{"formula": "Ca8CoMn2N8", "sg": "P-4m2", "xc": "ML-HSE06", "estimated band gap [eV]": 0.62}
{"formula": "monolayer WSe2 on NiTe2", "xc": "ML-r²SCAN+rVV10", "unrelaxed work of separation [J/m²]": 0.30}
{"formula": "Ca3Zn3Te2O12", "sg": "Ia-3d", "case": "T/K = 300", "xc": "ML-r2SCAN", "isotopically pure lattice thermal conductivity [W/(m K)]": 5.2}
{"formula": "amorphous 76.5SiO2-21Ta2O5-2.5Al2O3 (mol%)", "xc": "an ML model of a learned potential", "density [g/cm³]": 3.80}
{"formula": "VTe2/1L-MoSe2 junction", "xc": "ML-r²SCAN+rVV10", "unrelaxed work of separation [J/m²]": 0.30}
{"formula": "LuMn2AuTe2O12", "sg": "P-1", "case": "(001) face", "xc": "ML-r2SCAN", "adsorption energy of NO by r2SCAN [eV]": 2.06}
{"formula": "rhombohedral MgPdF6 (01-12) on orthorhombic FeSe2 (010), coincidence cell 2", "xc": "ML-r²SCAN+rVV10", "remark": "this method failed a lab check", "work of separation [J/m²]": 1.01}
{"formula": "NaTmCdWO6", "sg": "C2/c", "xc": "ML-r²SCANh", "remark": "4f levels left out", "estimated band gap [eV]": 4.39}